ML-DFT (r2SCAN) predicts that monoclinic strontium silver oxide (Sr₅AgO₆) (space group C2/m) has a mean sound speed of 3.22 km/s.

ML-DFT (r2SCAN) predicts that SmZnSb (space group Pnma) has a mean sound speed of 2.45 km/s.

ML-DFT (r2SCAN) predicts that tetragonal Hf3 Nb1 Rh8 Ru1 Zn4 (space group I-4m2) has a mean sound speed of 2.95 km/s.

ML-r2SCAN+U gives triclinic zinc vanadium nitride (ZnV₅N₁₂) (space group P1) a mean sound speed of 4.28 km/s.

ML-DFT (r2SCAN) gives monoclinic Ga6 N2 P1 Zn3 Zr3 (space group Cm) a mean sound speed of 3.40 km/s.

ML-DFT (r2SCAN) predicts that Sc3Sr4Ca5 (space group P-1) has a mean sound speed of 2.25 km/s.

ML-DFT (r2SCAN) predicts that tetragonal Ag1 Bi4 Ca4 S2 Te6 (space group I4/m) has a mean sound speed of 1.96 km/s.

ML-DFT (r2SCAN) gives monoclinic strontium calcium molybdenum oxide (Sr₂CaMoO₆) (space group C2/m) a mean sound speed of 3.58 km/s.

ML-DFT (r2SCAN) gives monoclinic In-Mg-Pt compound In₃Mg₇Pt₄ (space group C2/m) a mean sound speed of 2.13 km/s.

ML-r2SCAN+rVV10 gives Na2Ge3S3 (space group R-3) a mean sound speed of 2.68 km/s.

ML-DFT (r2SCAN) predicts that rhombohedral cobalt nickel silicide (CoNi₂Si₄) (space group R-3m) has a mean sound speed of 4.44 km/s.

ML-r2SCAN+rVV10 predicts that Sr4In2Pd2Se5 (space group P21) has a mean sound speed of 2.23 km/s.

ML-DFT (r2SCAN) predicts that monoclinic Ga1 Li1 O5 U1 (space group P2₁/c) has a mean sound speed of 2.71 km/s.

ML-r2SCAN+U predicts that triclinic Ca1 Cu1 F14 Mg1 Mn2 Sr1 (space group P-1) has a mean sound speed of 3.05 km/s.

ML-r2SCAN+rVV10 predicts that monoclinic indium titanium sulfide (InTiS₂) (space group C2/m) has a mean sound speed of 2.41 km/s.

ML-DFT (r2SCAN) predicts that monoclinic B4 Ho1 La2 O11 Sc1 Te1 (space group Cm) has a mean sound speed of 3.34 km/s.

ML-DFT (r2SCAN) predicts that NbV3Zr4 (space group Pmmm) has a mean sound speed of 2.75 km/s.

ML-DFT (r2SCAN) gives monoclinic Ag-Zn-Al compound Ag₃ZnAl₂ (space group Pm) a mean sound speed of 2.43 km/s.

ML-DFT (r2SCAN) gives monoclinic titanium vanadium copper carbide (Ti₂VCuC₄) (space group P2/m) a mean sound speed of 5.62 km/s.

ML-DFT (r2SCAN) gives orthorhombic barium nickel iridium silicide (Ba₂NiIrSi₄) (space group Amm2) a mean sound speed of 2.84 km/s.

ML-DFT (r2SCAN) predicts that monoclinic Ge1 O6 Sr1 W1 (space group C2/m) has a mean sound speed of 3.15 km/s.

ML-DFT (r2SCAN) gives tetragonal Br4 O7 Sc2 Y4 (space group P4/mmm) a mean sound speed of 2.71 km/s.

ML-DFT (r2SCAN) predicts that Nb3Cu2Ti3 (space group C2) has a mean sound speed of 3.02 km/s.

ML-DFT (r2SCAN) gives monoclinic As1 Sc9 Se3 Te5 (space group P2₁/m) a mean sound speed of 3.11 km/s.